A fitted model's guesses for possibly hypothetical materials (not first-principles results).

Calculations on the Ni2Ge3O8 (021) surface (space group Cmce) with ML-r2SCAN+U+rVV10 yield a surface energy of 1.44 J/m².
Calculations on the Mn2FeB2 (010) surface (space group Cmmm) with ML-r2SCAN meta-GGA yield a work function of 4.06 eV.
Calculations on Ca3Lu4O9 (space group R3) with ML-r2SCAN meta-GGA yield a static dielectric constant of 16.7.
Calculations on TmNiSn8PtAu (space group R3c) with ML-r2SCAN meta-GGA (remark: 4f levels left out) yield a predicted band gap of 0.00 eV.